1. Hg2BeTe3 in Cmc21, #36, mercury antisite on the tellurium site (Hg_Te), at the allowed chemical potentials that minimize its formation energy: ML-r2SCAN+rVV10 with HSE06 band edges (remark: further charges may be stable) midgap formation energy 1.56 eV
2. (11-22) CrNi2Ir surface in P3121, #152: ML-r2SCAN surface energy σ 2.44 J/m²
3. In0.875Ga0.125As/Al0.5625Ga0.4375Sb on InAs(001): ML-HSE06 + SOC (remark: this method failed a lab check) valence band lineup (In0.875Ga0.125As measured from Al0.5625Ga0.4375Sb) -0.36 eV
4. ZrRuO4 in Pca21, #29: ML-PBEsol+U (remark: without LO-TO splitting) highest-frequency Γ mode without LO–TO splitting 739 1/cm
5. (1 -1 1) Sr7Al9Pt surface in P-1, #2: ML-r2SCAN workfunction 2.84 eV
6. ScTi3Cr4W4B8C4 in Amm2, #38: ML-PBEsol bulk modulus B 296 GPa
7. Immm Na2PtO2(011) on Pca21 HfO2(100): ML-r2SCAN+rVV10 with HSE06 band edges valence band lineup (Na2PtO2 measured from HfO2) 2.82 eV
8. tetragonal RuO2(101)/rhombohedral Al4C3(0001): ML-r2SCAN+rVV10 with HSE06 band edges (remark: this method failed a lab check) electron barrier height 1.57 eV